Surrogate-model predictions for materials that may not exist (not simulated directly):

According to ML-r2SCAN+D3, glassy Ge–Se–S (30 at.% Ge, 37 at.% Se and 33 at.% S) (remark: a learned potential made the glass) has a formation energy per atom (ΔEf) of -0.20 eV per atom.

At the ML-r2SCAN meta-GGA level, tetragonal Au3Pt4CuMg8 (space group #123) shows a Drude plasma frequency of 7.02 eV.